These calculated values have been blurred a little, so none is exact

- rutile GeO2, Si_Ge-Si_Ge complex: approximate HSE06 binding energy (positive if they attract) (Fermi level at mid-gap) -0.11 eV